Mg3Nb/a-ZrO2 stack by ML-DFT (r2SCAN) (remark: a learned potential made the glass; this method failed a lab check) -> effective work function 3.53 eV
Cu3Ca on amorphous ZrO2 with 7 O/nm² between them by ML-DFT (r2SCAN) (remark: a learned potential made the glass; this method failed a lab check) -> effective work function 3.96 eV
Ir3Ni/a-HfO2 stack, interfacial oxygen 7 nm⁻² by ML-DFT (r2SCAN) (remark: a learned potential made the glass; this method failed a lab check) -> effective work function 5.78 eV
crystalline Cu3HfN4/a-Al2O3 stack, interfacial oxygen 2 nm⁻² by ML-DFT (r2SCAN) (remark: a learned potential made the glass; this method failed a lab check) -> effective work function 4.33 eV
PtBa on amorphous HfO2 with 2 O/nm² between them by ML-DFT (r2SCAN) (remark: a learned potential made the glass; this method failed a lab check) -> effective work function 3.62 eV
PdRu on amorphous HfO2 by ML-DFT (r2SCAN) (remark: a learned potential made the glass; this method failed a lab check) -> effective work function 4.59 eV
crystalline TiRu/a-ZrO2 stack by ML-DFT (r2SCAN) (remark: a learned potential made the glass; this method failed a lab check) -> effective work function 3.84 eV
Cu3Rh on amorphous ZrO2 by ML-DFT (r2SCAN) (remark: a learned potential made the glass; this method failed a lab check) -> effective work function 4.27 eV
W3Tc/a-HfO2 stack by ML-DFT (r2SCAN) (remark: a learned potential made the glass; this method failed a lab check) -> effective work function 3.91 eV
Pt3Ta on amorphous SiO2 by ML-DFT (r2SCAN) (remark: a learned potential made the glass; this method failed a lab check) -> effective work function 4.69 eV
crystalline MoVN2/a-HfSiO4 stack by ML-DFT (r2SCAN) (remark: a learned potential made the glass; this method failed a lab check) -> effective work function 4.24 eV
largely disordered Sr/a-Al2O3 stack, interfacial oxygen 2 nm⁻² by ML-DFT (r2SCAN) (remark: a learned potential made the glass; this method failed a lab check) -> effective work function 3.12 eV
crystalline NbRe/a-Al2O3 stack, interfacial oxygen 4.5 nm⁻² by ML-DFT (r2SCAN) (remark: a learned potential made the glass; this method failed a lab check) -> effective work function 4.38 eV
crystalline HfIrC2 on amorphous HfO2 by ML-DFT (r2SCAN) (remark: a learned potential made the glass; this method failed a lab check) -> effective work function 4.33 eV
largely disordered LaW on amorphous ZrO2 by ML-DFT (r2SCAN) (remark: a learned potential made the glass; this method failed a lab check) -> effective work function 3.49 eV
crystalline Au3AlN4/a-ZrO2 stack, interfacial oxygen 7 nm⁻² by ML-DFT (r2SCAN) (remark: a learned potential made the glass; this method failed a lab check) -> effective work function 5.03 eV
BeTa/a-Al2O3 stack, interfacial oxygen 7 nm⁻² by ML-DFT (r2SCAN) (remark: a learned potential made the glass; this method failed a lab check) -> effective work function 4.07 eV
crystalline Zr3NbN4 on amorphous ZrO2 with 7 O/nm² between them by ML-DFT (r2SCAN) (remark: a learned potential made the glass; this method failed a lab check) -> effective work function 4.38 eV
largely disordered CoPt/a-SiO2 stack by ML-DFT (r2SCAN) (remark: a learned potential made the glass; this method failed a lab check) -> effective work function 4.84 eV
FeMo/a-HfO2 stack by ML-DFT (r2SCAN) (remark: a learned potential made the glass; this method failed a lab check) -> effective work function 3.96 eV
crystalline AgCu/a-Al2O3 stack, interfacial oxygen 4.5 nm⁻² by ML-DFT (r2SCAN) (remark: a learned potential made the glass; this method failed a lab check) -> effective work function 5.97 eV
HfBi/a-HfSiO4 stack by ML-DFT (r2SCAN) (remark: a learned potential made the glass; this method failed a lab check) -> effective work function 4.21 eV
largely disordered AlPb/a-Al2O3 stack by ML-DFT (r2SCAN) (remark: a learned potential made the glass; this method failed a lab check) -> effective work function 3.73 eV
Ir3Ta/a-ZrO2 stack by ML-DFT (r2SCAN) (remark: a learned potential made the glass; this method failed a lab check) -> effective work function 4.51 eV